Predictions of a model fitted to DFT:

* Si$_{24}$Sr$_{5.8}$Al$_{4.4}$B$_{2.2}$O$_{63.6}$ glass: ML-r2SCAN+rVV10 (remark: a learned potential made the glass) Young's modulus 63 GPa
* PdCoO$_{2}$(01-15) (R-3m) contact on Zn$_{2}$SnO$_{4}$(101) (Imma) [spinel (111)]: ML-r2SCAN+rVV10 with HSE06 band edges (remark: this method failed a lab check) n-SBH 0.43 eV
* bilayer NiI2: ML-r2SCAN+rVV10 (remark: this method failed a lab check) separation work 0.228 J/m^2
* cubic Ca$_{2}$Ge, (111) facet, from the bulk band edges: ML-r2SCAN meta-GGA ionization energy 2.79 eV
* film of Fe(110) (Im-3m) on SrSn(010) (Cmcm): ML-r2SCAN+rVV10 (remark: this method failed a lab check) interface separation energy 1.67 J/m^2
* a-SiO$_{2}$/a-HfO$_{2}$ heterostructure with a ternary oxide interlayer of 50 cation% Ga and 50 cation% Mo: ML-r2SCAN meta-GGA (remark: a learned potential made the glass; this method failed a lab check; the HfO2 is largely crystalline) V$_{t}$ shift -0.018 V
* LaZr$_{5}$Sn$_{2}$ (space group Immm, No. 71), (001) facet: ML-r2SCAN meta-GGA electron work function 2.79 eV
* AgAlSeS (space group Cc, No. 9), F$_{\mathrm{S}}$, defect formation energy minimized over growth conditions: ML-r2SCAN with HSE06 band edges (remark: further charges may be stable) formation energy ΔE$_{f}$ with the Fermi level at the center of the bandgap 1.66 eV
* film of BN(110) (F-43m) on ZnIn$_{2}$Te$_{4}$(100) (I-4): ML-r2SCAN+rVV10 (remark: this method failed a lab check) interface separation energy 0.14 J/m^2
* amorphous S$_{0.64}$Se$_{0.16}$As$_{0.14}$Ge$_{0.06}$: an ML model of a learned potential specific mass 2.75 g/cc
* SrHf$_{6}$O$_{13}$ (space group P-1, No. 2): ML-r2SCANh static ε$_{r}$ 17.0
* La8Sc2In (space group C2/m): ML-r2SCAN meta-GGA bulk modulus B$_{0}$ 30.1 GPa
* PbNb2O6 (space group C2/c), (111) surface: ML-r2SCAN meta-GGA ionization energy 6.87 eV
* amorphous Fe$_{0.59}$B$_{0.33}$Mo$_{0.08}$: ML-r2SCAN meta-GGA (remark: a learned potential made the glass; the modulus is about 15% above a fully relaxed glass's) Young's modulus 210 GPa
* cubic La3PbN (space group Pm-3m, cubic): ML-r2SCAN meta-GGA rigidity modulus 42.7 GPa
* Dy$_{2}$ThS$_{5}$ (space group Pnma, No. 62), (100) facet, from the bulk band edges: ML-HSE06 hybrid DFT (remark: 4f levels left out) ionization energy 5.95 eV